# Output of a DFT surrogate for known or invented materials

| formula | space group | case | functional | remark | result |
|---|---|---|---|---|---|
| B4Ta2Y (001) surface | Immm, no. 71 | - | ML-DFT (r2SCAN) | - | E_surf 2.36 J/m^2 |
| Zr4CoP | P4/mcc | - | ML-DFT (r2SCAN) | - | estimated electronic band gap 0.00 eV |
| a-SiBON (30.6 at.% Si, 9.7 at.% B, 27.5 at.% O and 32.2 at.% N) | - | - | ML-r2SCAN with HSE06's shift | a learned potential made the glass; this method failed a lab check | estimated Tauc gap energy E_T 4.96 eV |
| amorphous As24S22Se19Te35 | - | - | ML-hybrid DFT (HSE06) | a learned potential made the glass | estimated E_g (without band tails) 1.70 eV |
| amorphous silicon potassium boron oxide (K/(Si+K+B) = 0.26, B/(Si+K+B) = 0.16) | - | - | ML-DFT (r2SCAN) | a learned potential made the glass | static dielectric constant 5.19 |
| rhombohedral CuSbS3 | R-3 | samarium-for-copper substitution | ML-hybrid DFT (HSE06) | further charges may be stable; 4f levels left out | charge-state transition level (+1/0) referenced to the VBM 0.86 eV |
| Ba3Mg3Ge4Pd2O18 | P-1 | - | ML-DFT (r2SCAN) | - | hole effective mass 6.4 mₑ |
| ordered Ga0.5In0.5P | P-4m2, no. 115 | In_Ga + Ga_In antisite pair, charge: 0 | ML-DFT (r2SCAN) | - | E_f (close antisite pair) -0.09 eV |
| Pd(001)/diamond-type C(001) | - | - | ML-r2SCAN+rVV10 with HSE06 band edges | - | Schottky barrier Φ_n 4.46 eV |
| KBa4Al3(BO3)6 | R-3 | - | ML-DFT (r2SCAN) | - | r2SCAN-calculated ε_inf 2.86 |
| BiMgPSr2 | P-42m, no. 111 | - | ML-r2SCAN+rVV10 | - | hole effective mass 0.44 mₑ |
| AsB8O3S3Te | P-4m2, no. 115 | temperature: 300 | ML-r2SCAN+rVV10 | - | r2SCAN-BTE orientationally averaged lattice thermal conductivity at 300 K in the isotopically pure limit 63 W/m·K |
| Ca3Cr6Ga6LaMn2Si2 | Cm, no. 8 | - | ML-DFT (r2SCAN) | - | shear modulus μ 47.7 GPa |
| Al0.5625In0.4375As/GaSb on InP(001) | - | - | ML-HSE06 + SOC | this method failed a lab check | valence band discontinuity ΔE_v (positive if higher in In0.4375Al0.5625As) -1.16 eV |
| BaO6Ra2W (311) surface | Fm-3m, no. 225 | - | ML-DFT (r2SCAN) | - | ionisation energy 4.07 eV |
| monolayer GaTe on a W(110) electrode | - | - | ML-r2SCAN+rVV10 | - | work per unit area to rigidly separate the interface 1.35 J/m^2 |